Neural-network predictions for materials that may not exist:

[ML-DFT-r2SCAN] K6Si2OS6 [P21/c]: predicted slope of the minimum direct gap vs. ln(V/V_0) = -4.8 eV